{"formula": "Ba2SnO4", "sg": "P21/c", "xc": "ML-r2SCAN+U", "bulk modulus [GPa]": 68}
{"formula": "Mg15Ti2O14NF4", "sg": "Pm", "xc": "ML-r²SCAN", "bulk modulus [GPa]": 153}
{"formula": "Ba2In2O4(O2)", "sg": "P4/mbm", "xc": "ML-r²SCAN", "bulk modulus [GPa]": 115}
{"formula": "LaNb2Ru2", "sg": "I4/mmm", "xc": "ML-r2SCAN+rVV10", "bulk modulus [GPa]": 144}
{"formula": "Rh5SnSb3", "sg": "Pnma", "xc": "ML-r²SCAN", "bulk modulus [GPa]": 157}
{"formula": "AuIn3Sn", "sg": "C2/m", "xc": "ML-r²SCAN", "bulk modulus [GPa]": 53}
{"formula": "Y18Nb5Al2In6Rh4", "sg": "R3m", "xc": "ML-r²SCAN", "bulk modulus [GPa]": 75}
{"formula": "Pd3Au2Si", "sg": "Cmmm", "xc": "ML-r²SCAN", "bulk modulus [GPa]": 167}
{"formula": "Ag2CdGeS4", "sg": "Pc", "xc": "ML-r2SCAN+rVV10", "bulk modulus [GPa]": 61}
{"formula": "Zr2GeSiO2", "sg": "P2_12_12", "xc": "ML-r²SCAN", "bulk modulus [GPa]": 149}
{"formula": "LaYIn2S2O2", "sg": "R-3m", "xc": "ML-r2SCAN+rVV10", "bulk modulus [GPa]": 59}
{"formula": "LaAl2SiSnGe", "sg": "P31m", "xc": "ML-r²SCAN", "bulk modulus [GPa]": 64}
{"formula": "AlTa2O4", "sg": "Pbcn", "xc": "ML-r²SCAN", "bulk modulus [GPa]": 209}
{"formula": "Sc4Cu3Te3AsS3", "sg": "Pm", "xc": "ML-r2SCAN+rVV10", "bulk modulus [GPa]": 72}
{"formula": "Th(SO4)(TeO3)", "sg": "P2_1/c", "xc": "ML-r²SCAN", "bulk modulus [GPa]": 55}
{"formula": "Ho6MnGa", "sg": "P4/mmm", "xc": "ML-r²SCAN", "bulk modulus [GPa]": 51}
{"formula": "Zr3Ni4Sn4", "sg": "Immm", "xc": "ML-r²SCAN", "bulk modulus [GPa]": 134}
{"formula": "LuRu3Te2", "sg": "P6/mmm", "xc": "ML-r²SCAN", "bulk modulus [GPa]": 150}
{"formula": "Y3ZnTe2", "sg": "Immm", "xc": "ML-r2SCAN+rVV10", "bulk modulus [GPa]": 62}
{"formula": "Ag2MgGeS4", "sg": "I-4", "xc": "ML-r²SCAN", "bulk modulus [GPa]": 61}
{"formula": "CuIn2Se3Br", "sg": "Cm", "xc": "ML-r²SCAN", "bulk modulus [GPa]": 32}
{"formula": "Y2SiSe", "sg": "R-3m", "xc": "ML-r2SCAN+rVV10", "bulk modulus [GPa]": 72}
{"formula": "C7H6N6O6", "sg": "P-1", "xc": "ML-r2SCAN+rVV10", "bulk modulus [GPa]": 17}
{"formula": "La2Zr2N3", "sg": "C2/m", "xc": "ML-r²SCAN", "bulk modulus [GPa]": 130}